- CrGa electrode on amorphous ZrO2: ML-r2SCAN (remark: a learned potential made the glass) work of adhesion Wad for rigid separation 1.01 J/m²
- Hf3Ta on amorphous HfSiO4: ML-r2SCAN (remark: a learned potential made the glass) work of adhesion Wad for rigid separation 3.07 J/m²
- largely disordered TiTl on amorphous HfO2: ML-r2SCAN (remark: a learned potential made the glass) work of adhesion Wad for rigid separation 2.11 J/m²
- Co3Ag electrode on amorphous HfO2: ML-r2SCAN (remark: a learned potential made the glass) work of adhesion Wad for rigid separation 0.85 J/m²
- Lu on amorphous Al2O3: ML-r2SCAN (remark: a learned potential made the glass) work of adhesion Wad for rigid separation 4.58 J/m²
- MnTi electrode on amorphous Al2O3: ML-r2SCAN (remark: a learned potential made the glass) work of adhesion Wad for rigid separation 3.31 J/m²
- crystalline Ta3Pd electrode on amorphous Al2O3: ML-r2SCAN (remark: a learned potential made the glass) work of adhesion Wad for rigid separation 3.13 J/m²
- crystalline Mo3VN4 electrode on amorphous HfSiO4: ML-r2SCAN (remark: a learned potential made the glass) work of adhesion Wad for rigid separation 1.12 J/m²